Neural-network predictions for known or invented materials (not first-principles results).

## amorphous As11Sb14Si5S65Te5
ML-hybrid DFT (HSE06) results
remark: a learned potential made the glass
predicted energy gap excluding band tails: 2.26 eV

## Sr2CrNbO6 (space group P2_1/c)
ML-r2SCAN+U results
predicted energy gap: 2.29 eV